Estimates, from a fitted model

Furthermore, RbB3As2Se10 exhibits an ML-estimated band gap of 2.12 eV. Furthermore, Ca2Cd(AsO4)2 exhibits an ML-estimated fusion temperature of 1500 K. Furthermore, P21/c Ba5FeO8 exhibits an ML-estimated formation enthalpy of -2.58 eV/at.. Furthermore, P63/mmc MgCd2 exhibits an ML-estimated formation enthalpy of 0.00 eV/at.. Furthermore, Li3MnGa3O8 exhibits an ML-estimated work function Φ of 5.29 eV. Furthermore, Cs3I2Cl exhibits an ML-estimated thermal conductivity of 0.93 W m⁻¹ K⁻¹. Furthermore, Ga2PbO5 exhibits an ML-estimated thermal conductivity of 1.57 W m⁻¹ K⁻¹. Furthermore, CoZrSbO6 exhibits an ML-estimated static relative permittivity of 12.6. Furthermore, Ca3Cu2Ir4O13 exhibits an ML-estimated band gap of 0.10 eV. Furthermore, RbCaFeF6 exhibits an ML-estimated band gap of 3.17 eV. Furthermore, CeSn2 exhibits an ML-estimated Debye temperature of 181 K. Furthermore, MnCo0.46Fe1.54Si (Fm-3m) exhibits an ML-estimated a-axis length of 5.19 ångströms. Furthermore, Ba3LaGaSb4O16 exhibits an ML-estimated static relative permittivity of 15.7. Furthermore, Sn0.9Bi0.1O2 exhibits an ML-estimated band gap of 3.89 eV. Furthermore, Al0.135Ga0.365In0.5As0.1P0.9 exhibits an ML-estimated band gap of 1.79 eV. Furthermore, TiS2O8 (P213) exhibits an ML-estimated elastic constant C12 of 68 GPa.